Rough figures, taken from calculations and perturbed at random

Compound & Symmetry & System & Theory & Remark & Result \\
\hline
α-quartz GeO2 & P3121 & Al_Ge substitutional defect in the first coordination shell of the Si-on-Ge substitution & approximate HSE06 & - & ε(+1/0) above the valence band maximum 0.87 eV \\
zinc-blende GaAs & - & vacancy left by a missing Ga atom and Se at a site normally held by As side by side & approximate HSE06 & - & -1/-2 charge-state transition energy above the VBM 0.36 eV \\
alpha-Al2O3 & R-3c & Al vacancy & approximate HSE06 & v_Al can rearrange into a lower defect & ε(-2/-3) − E_V 1.51 eV \\
4H-SiC & - & interstitial O & approximate HSE06 & - & (0/-2) level measured from the valence band maximum 2.73 eV \\